Task: estimate the ML-r2SCAN+U result for K3CrF6 (space group P2_1).
Answer: electron m* (∥ c) 10.7 m_e